Machine-learning estimates, not calculations

- 4H-carborundum (P6₃mc), diffusion of C-site vanadium via C vacancies, charge state +2: surrogate r2SCAN migration barrier 5.39 eV
- monoclinic HfO2, single Li atom replacing Hf as a nearest neighbour of one W atom in place of a host Hf atom: ML-HSE06 (remark: shallow levels aren't counted) energy of the -2/-3 transition above the valence band top 4.28 eV
- diamond cubic Si (Fd-3m), nearest-neighbour configuration of a single Co interstitial and an extra Na atom between lattice sites: estimated HSE06 binding energy (positive if they attract) (Co_i(+1) + Na_i(+1) → Co_i–Na_i(+2)) -0.28 eV
- SiGe, ordered as zinc blende (the real alloy is random), nearest-neighbor pair of Bi replacing a Ge atom and As substituting for Si: estimated HSE06 binding energy (positive if they attract) (Fermi level at mid-gap) -0.39 eV
- rhombohedral LaAlO3, single Sr atom replacing La directly beside Li at an interstitial site: ML-predicted HSE06 binding energy (positive if they attract) (Fermi level at mid-gap) 0.22 eV
- zinc-blende GaP (F-43m), Mg on the Ga site next to a missing Ga atom: ML-predicted HSE06 pair binding energy at total charge 0 1.03 eV
- β-Si3N4, one Li atom in an interstitial position and a single Sn atom replacing Si side by side: surrogate HSE06 reaction energy gain for Sn_Si(-2) + Li_i(-1) → Sn_Si–Li_i(-3) 0.22 eV
- monoclinic ZrO2 (P21/c), substitutional Ti on the Zr site next to one Cu atom in place of a host Zr atom: surrogate HSE06 neutral complex dissociation energy 0.33 eV
- α-Al2O3, nearest-neighbor pair of an O interstitial and the Al vacancy: surrogate HSE06 pair binding energy at total charge -2 1.87 eV
- α-quartz SiO2 (P3221), Si occupying one O site as a nearest neighbour of an extra C atom between lattice sites: surrogate HSE06 (remark: shallow levels aren't counted) +3/+2 ionization level above the VBM 0.55 eV
- diamond-cubic Ge (Fd-3m), Re-on-Ge substitution with Si on the Ge sublattice as its nearest neighbour: ML-estimated HSE06 binding energy of the complex formed via Re_Ge(0) + Si_Ge(0) → Re_Ge–Si_Ge(0) -0.02 eV
- anatase TiO2, first-neighbour pair formed by the C-on-O substitution and the F-on-O substitution: ML-HSE06 (remark: shallow levels aren't counted) distance of the +2/-1 level below the conduction band 0.49 eV